These notes report only estimates from a machine-learned model of what the named methods would give, not calculations or measurements. Some random noise has been added.

System: a single Cu interstitial at the interface that Si (111) forms with V₄As₃ (remark: an idealized interface); functional: surrogate r2SCAN; segregation energy (energy change on moving the dopant from inside the semiconductor to its most stable interface site): about -1.16 eV.
The association energy for neutral pair from neutral constituents (positive if bound) for interstitial N next to interstitial S in zinc-blende ZnS (F-43m), according to surrogate HSE06, is 1.8 eV.
Note on the ($\mathrm{O_{i}}$–$\mathrm{In_{Be}}$) defect complex in wurtzite BeO (P6$_3$mc): pairing energy (neutral defects, energy released on pairing) with surrogate HSE06 is 6.0 eV.
Modelling the Cr interstitial at the junction of TiSi₂ (C54) and Ge (110) (remark: an idealized interface) with surrogate r2SCAN, one finds that the dopant segregation energy (best interface site relative to the semiconductor interior, negative if the interface is preferred) is about -3.0 eV.
The interstitial binding energy (relative to the existing neutral cluster and a distant neutral interstitial, positive if bound) obtained with surrogate HSE06 for the Na interstitial held at a vacancy decorated with three B on adjacent substitutional sites in diamond-cubic germanium is about 3.0 eV.
The surrogate HSE06 value of the binding energy (positive if they attract) (between neutral defects) for Ag on Ge's site next to interstitial Pd in diamond-cubic Ge (Fd-3m) is 1.55 eV.
For reference, the surrogate HSE06 pair binding energy (neutral pair from neutral constituents, energy cost of separating the pair) for Li on Si's site next to interstitial Na in diamond cubic Si (Fd-3m) is 2.1 eV.
The surrogate r2SCAN number for the interfacial segregation energy (energy at the preferred interface site, taking the semiconductor interior as zero) of one Sb atom in place of a host Si atom at the junction of Pd (fcc) and SiGe (100) (remark: an idealized interface) is -0.7 eV.
The pair binding energy for neutral defects (> 0 is attractive) for the Te–Te complex (TeC–TeC) in 4H-silicon carbide, according to surrogate HSE06, is -0.11 eV.
Surrogate HSE06 predicts the pair binding energy (positive = bound) for neutral pair from neutral constituents for the P(O)–Cu(Ti) center in anatase (titanium dioxide) to be 3.54 eV.
The surrogate r2SCAN functional places the segregation energy per dopant atom for the Ni interstitial at the plane of contact between a-Ho₂Si₂O₇ and Si (100) (remark: an idealized interface; a learned potential made the glass) at -0.5 eV.
For reference, the surrogate r2SCAN minimum segregation energy (interface minus semiconductor interior, at the most favourable site) for interstitial H at an interface site in the Na/Si (110) stack (remark: an idealized interface) is -1.7 eV.
